{"formula": "Na2MgMnBr6", "sg": "R3", "xc": "ML-r²SCAN+U", "effective mass of electrons [mₑ]": 7.3}
{"formula": "GaAs0.125P0.875/InSb on GaAs(001)", "xc": "ML-HSE06+SOC", "remark": "this method failed a lab check", "CBO (InSb − GaAs₀.₁₂₅P₀.₈₇₅) [eV]": -0.41}
{"formula": "Pa2FeAlRa", "sg": "P4/mmm", "xc": "ML-r²SCAN", "formation energy per atom [eV atom⁻¹]": 0.06}
{"formula": "CaGe on diamond(001)", "xc": "ML-r²SCAN with HSE06 band edges", "remark": "this method failed a lab check", "Schottky barrier Φn [eV]": 4.24}
{"formula": "cubic Tm₂O₃(110)/InSe(0001) [P6̄m2] heterostructure", "xc": "ML-r²SCAN+rVV10 with HSE06 band edges", "remark": "4f levels left out", "VBO (Tm₂O₃ − InSe) [eV]": -0.52}
{"formula": "Ca(001) bonded to Ta-terminated Ta₂N(0001)", "xc": "ML-r²SCAN+rVV10", "remark": "this method failed a lab check", "work of separation [J/m2]": 2.21}
{"formula": "RhIn/ZnO(101̄0) metal-semiconductor junction", "xc": "ML-r²SCAN", "interfacial energy per unit area (γ_int) [J/m2]": 1.14}
{"formula": "cubic VW₃", "sg": "Pm3̄n", "case": "(310) surface plane", "xc": "ML-r²SCAN", "E_vac − EF [eV]": 4.35}
{"formula": "Sc2Ga4As5N", "sg": "P-3", "xc": "ML-r²SCAN", "direction-averaged coefficient of linear thermal expansion (CLTE) at 300 K [10⁻⁶/K]": 9.1}
{"formula": "monoclinic NaHoPb₃F₁₀", "sg": "C2", "xc": "ML-r²SCAN", "remark": "without LO-TO splitting", "highest-frequency Γ mode without LO–TO splitting [1/cm]": 425}
{"formula": "rhombohedral NaHf₄Ti₅C₈Sb₂", "sg": "R3̄m", "xc": "ML-r²SCAN", "compression modulus [GPa]": 140}
{"formula": "Sn₀.₃₃Zn₀.₂₉Sc₀.₂₄Ge₀.₁₄O₁.₅₉ glass", "xc": "ML-r²SCAN", "remark": "a learned potential made the glass", "ε(0)": 14.7}
{"formula": "Ti₀.₆₇Zr₀.₁₆Pb₀.₁₃Si₀.₀₄O₁.₈₇ glass", "xc": "ML-r²SCAN", "remark": "a learned potential made the glass", "ε(0)": 27.6}
{"formula": "triclinic Ba₂SrAl₂N₄", "sg": "P1̄", "case": "(11̄0) surface plane", "xc": "ML-r²SCAN", "valence band maximum below the vacuum level [eV]": 1.72}
{"formula": "MoO", "sg": "P63mc", "case": "(30-31) surface", "xc": "ML-PBEsol", "surface formation energy [J/m2]": 1.69}
{"formula": "InAlAs (In content 25%)/AlAsSb (Sb content 62.5%) interface, strained to AlAs₀.₈₁₂₅Sb₀.₁₈₇₅ (001)", "xc": "ML-HSE06+SOC", "remark": "this method failed a lab check", "VBO (In₀.₂₅Al₀.₇₅As − AlAs₀.₃₇₅Sb₀.₆₂₅) [eV]": -0.69}
{"formula": "SrTiO3/La0.5Bi0.5In0.5Lu0.5O3 on YScO3(001)", "xc": "an ML model of a dielectric-dependent hybrid+SOC", "remark": "this method failed a lab check", "VBO (SrTiO₃ − La₀.₅Bi₀.₅In₀.₅Lu₀.₅O₃) [eV]": -0.63}
{"formula": "triclinic Mn₂Cr₁₃Te₂₀", "sg": "P1̄", "xc": "ML-HSE06", "estimated Eg [eV]": 0.00}
{"formula": "C18H20Li2N4O6S2", "sg": "P-1", "xc": "ML-r²SCAN+rVV10", "compression modulus [GPa]": 16.3}
{"formula": "hexagonal Zr (zirconium)", "sg": "P6/mmm", "case": "dilute Co impurity", "xc": "ML-r²SCAN", "dissolution energy from the elemental solute [eV]": 0.89}
{"formula": "Ra2CoS3O9", "sg": "R3m", "xc": "ML-r²SCAN+U", "formation energy per atom [eV atom⁻¹]": -2.04}
{"formula": "Si₀.₇₃P₀.₁₁Ti₀.₁₁B₀.₀₅O₂.₀₃ glass", "xc": "ML-r²SCAN+rVV10", "remark": "a learned potential made the glass", "Young's modulus [GPa]": 59}
{"formula": "orthorhombic CsDyBi₂Se₅", "sg": "Pnma", "xc": "ML-r²SCAN+rVV10", "compression modulus [GPa]": 32.0}
{"formula": "RbAuSe5", "sg": "Ibam", "case": "(110) surface, from the bulk band edges", "xc": "ML-r²SCAN", "valence band maximum below the vacuum level [eV]": 4.80}
{"formula": "Mg3Ga4In", "sg": "P4/mmm", "xc": "ML-r²SCAN", "estimated Eg [eV]": 0.00}
{"formula": "rhombohedral ordered In₀.₅Ga₀.₅S", "sg": "R3m", "case": "(112̄0) surface plane", "xc": "ML-r²SCAN+rVV10", "surface formation energy [J/m2]": 0.83}
{"formula": "film of GeO₁.₂₂N₀.₅₂ on GaN", "xc": "ML-r²SCAN with hybrid band edges", "remark": "a learned potential made the glass; this method failed a lab check", "CBO (Ge₁O₁.₂₂N₀.₅₂ − GaN) [eV]": 0.66}
{"formula": "C28H22Cd3O20P4", "sg": "P-1", "xc": "ML-r²SCAN+rVV10", "remark": "without LO-TO splitting", "highest-frequency Γ mode without LO–TO splitting [1/cm]": 3478}
{"formula": "ZrCr2 on 4H-SiC(000-1)", "xc": "ML-r²SCAN", "interfacial energy per unit area (γ_int) [J/m2]": 0.50}
{"formula": "TiNi₂Ga/Si(110) metal-semiconductor junction, with segregated Se", "xc": "ML-r²SCAN with HSE06 band edges", "remark": "this method failed a lab check", "Schottky barrier Φn [eV]": 0.29}
{"formula": "ZrPt2Ge2", "sg": "C2/c", "xc": "ML-r²SCAN", "compression modulus [GPa]": 158}
{"formula": "PtIn₂/GaN(101̄0) metal-semiconductor junction", "xc": "ML-r²SCAN", "interfacial energy per unit area (γ_int) [J/m2]": 1.82}